I1 La1 O9 V2 (Pbcm) / ML-DFT-r2SCAN / electron effective mass 5.6 m0
C20H13I (R-3) / ML-r²SCAN+rVV10 / electron effective mass 4.6 m0
CsRb2TlCl6 (R-3) / ML-r²SCAN+rVV10 / electron effective mass 1.23 m0
Cs2C2O4 (Pbam) / ML-r²SCAN+rVV10, without spin-orbit coupling, over all directions / electron effective mass 2.02 m0
C18H20Br2Al4O6 (P-1) / ML-r²SCAN+rVV10 / electron effective mass 6.6 m0
I6 Mn1 Sn1 Tl1 (P-1) / ML-r²SCAN+U+rVV10 / electron effective mass 1.13 m0
Al1 Cd1 Li1 Te3 (C2221) / ML-r²SCAN+rVV10 / electron effective mass 0.261 m0
Sr3P14 (Amm2) / ML-DFT-r2SCAN / electron effective mass 1.17 m0
As1 Br6 K1 Mn2 (R3) / ML-r²SCAN+rVV10 / electron effective mass 2.33 m0
C15H16N2OSe (P21) / ML-r²SCAN+rVV10 / electron effective mass 5.4 m0
Cd2Te3Br4 (P-3m1) / ML-DFT-r2SCAN / electron effective mass 0.45 m0
C11 Ga9 Ho3 Si4 (C2/c) / ML-DFT-r2SCAN / electron effective mass 0.51 m0